Rough figures, taken from calculations and perturbed at random.

In this work, the conduction band offset (SnS relative to WSi2N4) for a SnS/WSi2N4 heterobilayer at the approximate r2SCAN+rVV10 with HSE06 band edges level is 0.16 eV.
What does approximate r2SCAN+rVV10 with HSE06 band edges give for the conduction band offset (MoTe2 relative to phosphorene) of a MoTe2/phosphorene heterobilayer? 0.29 eV.
Using approximate DFT-HSE06, we find that the (0/+1) donor level above the valence band for Sn on Si's site next to interstitial F in α-quartz SiO2 (P3221) (remark: Sn_Si–F_i(+1) can rearrange into a lower defect; Sn_Si–F_i can rearrange into a lower defect; the host may rearrange around Sn_Si–F_i(+1)) is about 0.6 eV.
We consider diffusion of In-site Mg via In vacancies in bixbyite In2O3 (Ia-3, charge state -4) (remark: The guest and the vacancy have formal charges of one sign, so they may repel, and be kept together only by the definition), for which the approximate DFT-r2SCAN 3D migration energy barrier E_m is about 1.64 eV.
This section concerns a germanium–oxygen divacancy in rutile GeO2 (P4_2/mnm) (remark: the host may rearrange around v_Ge–v_O(+1); v_Ge–v_O can rearrange into a lower defect), whose (-1/+1) transition level above the valence band in approximate DFT-r2SCAN is about 0.06 eV.
Q: What is the approximate HSE06 with spin–orbit coupling conduction band offset (Al0.5Ga0.5P relative to Al0.0625Ga0.9375P) for Al0.0625Ga0.9375P/Al0.5Ga0.5P on Al0.5Ga0.5P(001)? A: about -0.10 eV.
The valence band offset (SiC relative to GaS) for 6H SiC(0001)B on P63/mmc GaS(0001), according to approximate r2SCAN+rVV10 with HSE06 band edges, is 1.0 eV.
Applied to Tl solute in Ni at 500 K, approximate DFT-r2SCAN gives the segregation energy at the most favourable site as -1.08 eV.
